Rough figures, taken from calculations and perturbed at random

Q: What does approximate HSE06 give for a complex of one S atom in place of a host O atom and substitutional P on the Si site at nearest-neighbour separation in α-quartz SiO2?
A: The transition level above valence band (+2/+1) is 0 eV.

Q: What does approximate r2SCAN give for the 0 state of Bi_Si bound to a nearest-neighbour Si vacancy in 3C-SiC (unpaired electrons: 1) (remark: The lowest form's or the saddle's largest moves, in the smaller cell and then in HSE06, add up to over 0.8 Å, so HSE06's value is less sure)?
A: The migration energy (in all three dimensions) is 5.32 eV.

Q: What does approximate HSE06 give for a Zr_Hf substitution beside silicon substituting for hafnium in polar orthorhombic HfO2?
A: The binding energy (positive if they attract) (between neutral defects) is 0.63 eV.

Q: What does approximate HSE06 give for the C_Ga-Fe_Ga complex in wurtzite GaN (P63mc)?
A: The reaction energy gain for C_Ga(+1) + Fe_Ga(-1) → C_Ga–Fe_Ga(0) is 0.8 eV.

Task: estimate the approximate HSE06 result for the V_O defect and an interstitial H atom side by side in Hf0.5Zr0.5O2 in hafnia's polar orthorhombic form, with Hf and Zr in alternate (001) planes.
Answer: association energy for v_O(0) + H_i(-1) → v_O–H_i(-1) 1.08 eV

Q: What does approximate HSE06 give for substitutional Zn on the Al site immediately neighbouring a single Zn atom replacing Al in α-Al2O3?
A: The energy gain upon Zn_Al(0) + Zn_Al(+1) → Zn_Al–Zn_Al(+1) is 0.54 eV.